Within ML-r2SCAN+SOC, UKLiO$_4$ (I4mm) is found to have a conduction-band spin splitting of 8.6 meV.
Ag$_2$AlSrNaF$_9$ (Cc) was studied in ML-r2SCAN+SOC, where its conduction-band spin splitting equals 0.1 meV.
K₂NaBe₄AgF₁₂ (P4̄m2, #115) was studied in ML-r2SCAN+SOC, where its conduction-band spin splitting equals 0.0 meV.
Al$_2$Ba$_3$N$_4$ (C2/m) was studied in ML-r2SCAN+SOC, where its conduction-band spin splitting equals 0.0 meV.